| crystal | symmetry | case | method | remark | result |
|---|---|---|---|---|---|
| a-SiO<sub>2</sub>/a-HfO<sub>2</sub> heterostructure with a ternary oxide interlayer of 75 cation% Mo and 25 cation% B | - | - | ML-r2SCAN meta-GGA | a learned potential made the glass; this method failed a lab check; the HfO2 is largely crystalline | threshold shift -0.229 V |
| tetragonal BiNb<sub>4</sub>Zr<sub>4</sub>C<sub>7</sub> | P4mm | - | ML-r2SCAN meta-GGA | - | bulk modulus 186 GPa |
| hexagonal Al<sub>2</sub>Mn | P6<sub>2</sub>22 | - | ML-r2SCAN, quasi-harmonic to first order | - | mean linear thermal expansion at 300 K by r2SCAN 14.6 10⁻⁶/K |
| Ag16Be7CuGe8S32 | C2 | - | ML-r2SCAN meta-GGA | - | estimated band gap 0.00 eV |
| monoclinic C<sub>4</sub>H<sub>10</sub>ClNO | P2<sub>1</sub>/c | - | ML-r2SCAN+rVV10 | - | energy of formation -0.39 eV per atom |
| cubic Al<sub>2</sub>Ti<sub>7</sub>La<sub>7</sub>N<sub>16</sub> | Fm-3m | neutral V<sub>N</sub> center, N-rich | ML-r2SCAN meta-GGA | - | defect formation energy 2.68 eV |
| Na2Ca6Si4O15 | P2/c | Zn on Ca's site | ML-HSE06 hybrid DFT | further charges may be stable | transition level above valence band (0/-1) 5.50 eV |
| non-crystalline Te<sub>60</sub>Si<sub>26</sub>Se<sub>14</sub> | - | - | an ML model of a learned potential | - | density 4.29 g/cm³ |
| CuZn(110) on BaSO4(001) (baryte structure) | - | - | ML-r2SCAN+rVV10 | this method failed a lab check | work of separation 0.41 J/m² |
| monoclinic LiS<sub>3</sub>Se<sub>6</sub> | C2 | - | ML-r2SCAN+rVV10 | - | hole mass 1.44 m_e |
| monoclinic barium disilicate | C2/c | N<sub>O</sub> center | ML-r2SCAN with HSE06 band edges | further charges may be stable | transition level above valence band (+1/0) 0.89 eV |
| triclinic Sn<sub>5</sub>MgCaTe<sub>5</sub>O<sub>22</sub> | P-1 | - | ML-r2SCAN meta-GGA | - | mean electron mass 1.06 electron masses |
| rhombohedral SnTl<sub>6</sub>F<sub>12</sub> | R-3 | - | ML-r2SCAN meta-GGA | without LO-TO splitting | top optical phonon 541 cm⁻¹ |
| non-crystalline La<sub>2</sub>O<sub>3</sub>-Nb<sub>2</sub>O<sub>5</sub>-SiO<sub>2</sub> (molar ratio 53.2:30.3:16.5) | - | - | ML-r2SCAN meta-GGA | a learned potential made the glass | static dielectric constant 21.8 |
| bilayer ZnC4H2O4(H2O)2 | - | - | ML-r2SCAN+rVV10 | this method failed a lab check | work of separation 0.621 J/m² |
| Al0.625Ga0.375As0.875P0.125/Ge on GaAs(001) | - | - | ML-HSE06 with spin–orbit coupling | this method failed a lab check | electron barrier from the first layer into the second -0.15 eV |